Estimated by a model fitted to DFT

## orthorhombic YAlO₃(100)/orthorhombic antiperovskite Ba₃GeO(010)
ML-predicted r²SCAN+rVV10 results
work of separation: 1.34 J/m²

## trigonal Ni₂In₃(01-11)/cubic TiW(111) [bcc (111)]
ML-predicted r²SCAN+rVV10 results
work of separation: 3.16 J/m²

## cubic Cu₃NbS₄(100)/tetragonal BaO₂(001)
ML-predicted r²SCAN+rVV10 results
work of separation: 0.77 J/m²

## R-3m Ge4As2Te7(0001) on I4/m Ga2Te5(100)
ML-predicted r²SCAN+rVV10 results
work of separation: 0.24 J/m²

## orthorhombic Pd₂B(101)/hexagonal Cr₂AlC(0001)
ML-predicted r²SCAN+rVV10 results
work of separation: 4.53 J/m²

## L12 HfIr₃(111)/trigonal SiTe₂(0001)
ML-predicted r²SCAN+rVV10 results
work of separation: 2.44 J/m²

## B-terminated CuAl2-structured Ta₂B(001) covered by Al(111)
ML-predicted r²SCAN+rVV10 results
remark: this method has passed no lab check, and failed one on pairs that react
work of separation: 3.13 J/m²

## Cmc21 Mg2PN3(100) on Fm-3m Rb2O(111)
ML-predicted r²SCAN+rVV10 results
work of separation: 0.48 J/m²

## hcp Os(10-10)/orthorhombic Ca₂Si(001)
ML-predicted r²SCAN+rVV10 results
remark: this method failed a lab check: work of separation
work of separation: 3 J/m²

## tetragonal SrNb₄O₆(001)/orthorhombic RuSb₂(101)
ML-predicted r²SCAN+rVV10 results
remark: this method failed a lab check: work of separation
work of separation: 1.31 J/m²

## chalcopyrite CaGeN₂(001)/rhombohedral CaCN₂(01-12)
ML-predicted r²SCAN+rVV10 results
work of separation: 1.08 J/m²

## trigonal Ni₂In₃(0001)/tetragonal Tb₂O₂Te(103)
ML-predicted r²SCAN+rVV10 results
remark: this method failed a lab check: work of separation
work of separation: 0.9 J/m²

## L12 ScRh₃(111)/hexagonal YB₂(11-20)
ML-predicted r²SCAN+rVV10 results
work of separation: 3.65 J/m²

## K-terminated cubic perovskite-structured KMgF₃(001) covered by Sr(001)
ML-predicted r²SCAN+rVV10 results
remark: this method failed a lab check: a work of adhesion's change between two substrates
work of separation: 0.2 J/m²

## C40 TaGe₂(10-10)/fcc Pd(111)
ML-predicted r²SCAN+rVV10 results
work of separation: 3.94 J/m²

## C15 YNi₂(111)/hexagonal Zr₅Al₃C(0001)
ML-predicted r²SCAN+rVV10 results
work of separation: 4.27 J/m²

## orthorhombic Nb₅B₆(010)/cubic LaTe(100)
ML-predicted r²SCAN+rVV10 results
work of separation: 2.33 J/m²

## Pm-3m YZn(100) on Fm-3m Pb(100)
ML-predicted r²SCAN+rVV10 results
work of separation: 2.18 J/m²

## hexagonal Pt₂B(10-10)/orthorhombic TiGe₂(111)
ML-predicted r²SCAN+rVV10 results
work of separation: 2.5 J/m²

## tetragonal Pd₄S(100)/orthorhombic Sr₂Sn(100)
ML-predicted r²SCAN+rVV10 results
remark: this method failed a lab check: work of separation
work of separation: 2.54 J/m²

## hexagonal Ti(0001)/tetragonal TaP(103)
ML-predicted r²SCAN+rVV10 results
work of separation: 4.31 J/m²

## tetragonal Si₃Ge(210) [diamond structure (310)]/cubic AgBr(100)
ML-predicted r²SCAN+rVV10 results
work of separation: 1.11 J/m²

## rutile-structured IrO₂(101) covered by NiAl(110)
ML-predicted r²SCAN+rVV10 results
remark: this method has passed no lab check, and failed one on pairs that react
work of separation: 3.43 J/m²

## bcc Cs(110)/cubic PbSe(100)
ML-predicted r²SCAN+rVV10 results
remark: this method failed a lab check: work of separation
work of separation: 0.47 J/m²

## cubic RuAl(110)/orthorhombic YFeO₃(100)
ML-predicted r²SCAN+rVV10 results
remark: this method failed a lab check: work of separation
work of separation: 2.35 J/m²

## C15 YNi₂(111)/tetragonal WSi₂(101)
ML-predicted r²SCAN+rVV10 results
work of separation: 3.73 J/m²

## Co2Si-structured Ni₂Si(101) covered by Fe(110)
ML-predicted r²SCAN+rVV10 results
remark: this method has passed no lab check, and failed one on pairs that react
work of separation: 4.6 J/m²

## P63/mmc Lu(10-10) on P4/mbm Ta3B2(110)
ML-predicted r²SCAN+rVV10 results
work of separation: 4.44 J/m²

## tetragonal TaO₂(100)/orthorhombic PtGe(101)
ML-predicted r²SCAN+rVV10 results
work of separation: 0.7 J/m²

## ζ-Fe2N-structured Mo₂C(111) covered by Cd(0001)
ML-predicted r²SCAN+rVV10 results
remark: this method has passed no lab check, and failed one on pairs that react
work of separation: 2.21 J/m²

## P63/mmc Ta2AlC(0001) on P63/mmc Mo2GaC(0001)
ML-predicted r²SCAN+rVV10 results
work of separation: 6.84 J/m²

## orthorhombic V₂B₃(111)/trigonal SrMg₂As₂(0001)
ML-predicted r²SCAN+rVV10 results
remark: this method failed a lab check: work of separation
work of separation: 1.47 J/m²